The tabulated ML-estimated θ_D of CeGe2NiMo2 is 329 kelvin.
Typical ML-estimated Debye temperature Θ_D of Mn₃Al₂Ge₃P₅: 447 kelvin